According to ML-HSE06 hybrid DFT, CoRh2S4 in P-1 has a sub-gap reflectivity R of 0.36.